tetragonal Cd4TeSeS2 (I-42m, #121), Br incorporated on the S sublattice, in the growth limit that most favours this defect
functional: ML-r²SCAN+rVV10 with HSE06 band edges
remark: further charges may be stable
defect formation energy at mid-gap: -0.2 eV

bilayer TlLuO2
functional: ML-r²SCAN+rVV10
remark: this method failed a lab check
interfacial work of separation: 0.42 J/m^2

melt-quenched amorphous Si-Sc-Y-O-N (cation ratio Si:Sc:Y = 74:21:5, N/(N+O) = 0.29)
functional: an ML model of a learned potential
density ρ: 2.9 g/cm³

(101)-oriented tetragonal BaTb2PdO5 surface (P4/mbm, #127)
functional: ML-r²SCAN
remark: 4f levels left out
ionisation energy: 4.0 eV

hexagonal ScAl2InO6 (P63/mmc, #194), O vacancy migration, ion charge: -2, path: the easiest
functional: ML-HSE06 on a learned potential's paths
E_mig: 1.3 eV

(10-11)-oriented trigonal Hf6OAs surface (P-31c, #163)
functional: ML-r²SCAN
surface energy σ: 2.0 J/m^2

TiGa (R3), (2-1-13) surface
functional: ML-r²SCAN
surface energy σ: 1.8 J/m^2

stack with a mixed oxide of boron (75%) and polonium (25%) between amorphous SiO2 and amorphous HfO2
functional: ML-r²SCAN
remark: a learned potential made the glass; this method failed a lab check; the HfO2 is largely crystalline
threshold voltage shift: -0.76 V

triclinic PbVO3(OH) (P-1, #2)
functional: ML-r²SCAN
compression modulus: 40 GPa

tetragonal silver gallium oxide (I-4m2, #119), O vacancy
functional: ML-DD-RSH-CAM
remark: further charges may be stable
(0/−) thermodynamic transition level above the valence band edge: 3.0 eV

monoclinic YOs2Pd (P2, #3)
functional: ML-r²SCAN
E_f: -0.3 eV atom⁻¹

melt-quenched amorphous Al0.49Y0.32Si0.1La0.09Ox
functional: ML-r²SCAN
remark: a learned potential made the glass
form. energy: -3.4 eV atom⁻¹

TlBi2InSe4 (R-3m), (01-18) surface
functional: ML-r²SCAN+rVV10
surface energy σ: 0.4 J/m^2

Yb2Ni2Mg (Cmmm), (010) surface
functional: ML-RPBE
ΔE_CO* (RPBE): -1.5 eV

(11-2)-oriented monoclinic Ti2As2Te surface (C2/m, #12)
functional: ML-r²SCAN+rVV10
work function: 4.8 eV

FeAs2Ni3 (Fd-3m)
functional: ML-r²SCAN
plasma energy: 3.1 eV

monoclinic Ca6Mg6Si3SnPt2 (Pm, #6)
functional: ML-r²SCAN
compression modulus: 54 GPa

a-SiO2/a-HfO2 heterostructure with a ternary oxide interlayer of 50 cation% Be and 50 cation% Sr at a cation sheet density of 10.9×10¹⁴ cm⁻²
functional: ML-r²SCAN
remark: a learned potential made the glass; this method failed a lab check; the HfO2 is largely crystalline
threshold voltage shift: -0.66 V

melt-quenched amorphous Y0.38Zn0.26Ba0.23Si0.13Ox
functional: ML-r²SCAN+rVV10
remark: a learned potential made the glass
density ρ: 5.0 g/cm³

melt-quenched amorphous La0.49Si0.4Ti0.11Ox
functional: ML-r²SCAN with HSE06's shift
remark: a learned potential made the glass; this method failed a lab check
estimated Eg (Tauc): 4.8 eV

amorphous As22Si11Te67
functional: ML-HSE06
remark: a learned potential made the glass
estimated Eg (without band tails): 1.4 eV

gold (111)/fluorite-structured ceria (111) interface
functional: ML-r²SCAN+rVV10 with HSE06 band edges
Schottky barrier to the conduction band: 1.0 eV

stack with a mixed oxide of magnesium (75%) and aluminum (25%) between amorphous SiO2 and amorphous HfO2
functional: ML-r²SCAN
remark: a learned potential made the glass; this method failed a lab check; the HfO2 is largely crystalline
threshold voltage shift: -0.25 V

tetragonal TlZn2InS4 (I-42m, #121), neutral S vacancy, S-rich conditions
functional: ML-r²SCAN+rVV10
E_form: 2.3 eV

triclinic GdTa7I14Br8O8 (P-1, #2), Li at an interstitial site, in the growth limit that most favours this defect
functional: ML-r²SCAN with HSE06 band edges
remark: further charges may be stable
defect formation energy at mid-gap: -0.1 eV

orthorhombic Al2GeO4Cl2 (Pnma, #62), Zn incorporated on the Ge sublattice
functional: ML-DD-RSH-CAM
remark: further charges may be stable
(0/−) thermodynamic transition level above the valence band edge: 2.9 eV

orthorhombic zinc selenate (Cmcm, #63)
functional: ML-r²SCAN+rVV10, averaged at 300 K
average hole effective mass: 1.8 m_0

Nb3Ir on amorphous Al2O3
functional: ML-r²SCAN
remark: a learned potential made the glass
unrelaxed Wad: 2.7 J/m^2

RbZnSn (P4/nmm), (001) surface
functional: ML-r²SCAN+rVV10
work function: 1.7 eV

monolayer PtSe2 on Pd(110)
functional: ML-r²SCAN+rVV10
work per unit area to rigidly separate the interface: 1.8 J/m^2

Al4GeO8 (P42/nnm), (100) surface
functional: ML-r²SCAN
ionisation energy: 7.8 eV

orthorhombic K3Na6AsP2 (Pmc21, #26)
functional: ML-r²SCAN
ε_elec from r2SCAN: 6.1